# ML estimates for possibly hypothetical materials

Compound, Symmetry, Functional, Result
gadolinium titanium tantalate (GdTiTaO6), P312, ML-DFT-r2SCAN, electronic permittivity 4.74
BeAl2TiN4, Pc, ML-DFT-r2SCAN, electronic permittivity by r2SCAN 5.42
Cu2ZnGeSeS3, Cm, ML-DFT-r2SCAN, electronic permittivity by r2SCAN 8.8
CsKIn4BiSbO12, P-1, ML-DFT-r2SCAN, electronic permittivity by r2SCAN 3.55
Na3AuO2, P-1, ML-DFT-HSE06, electronic permittivity 3.41
strontium selenogallate (SrGa2Se4), P2_12_12, ML-DFT-HSE06, electronic permittivity 5.79
PbSc2O4, Pnma, ML-r2SCAN+U and HSE06, electronic permittivity 5.28
Ba2HgS5, R3, ML-DFT-HSE06, electronic permittivity 4.80